Estimates from a network trained on simulations for real and hypothetical materials:

With ML-HSE06 with spin–orbit coupling, we obtain for the GaAs0.375Sb0.625/InP heterojunction on ZnS0.0625Se0.9375(001) (remark: this method failed a lab check) a CBM of InP relative to GaAs0.375Sb0.625 of -0.3 eV.
With ML-HSE06 with spin–orbit coupling, we obtain for the In0.1875Al0.6875Ga0.125N/Al0.1875Ga0.8125N heterojunction on AlN(10−10) (remark: this method failed a lab check) a CBM of Al0.1875Ga0.8125N relative to In0.1875Al0.6875Ga0.125N of 0.1 eV.
With ML-HSE06 with spin–orbit coupling, we obtain for In0.5625Al0.4375As0.1875P0.75Sb0.0625/Si on Ge(001) (remark: this method failed a lab check) a CBM of Si relative to In0.5625Al0.4375As0.1875P0.75Sb0.0625 of -0.8 eV.
Calculations on Si0.25Ge0.625Sn0.125/Ni on Si(001) with ML-HSE06 with spin–orbit coupling (remark: this method failed a lab check) yield a CBM of Ni relative to Si0.25Ge0.625Sn0.125 of 0.1 eV.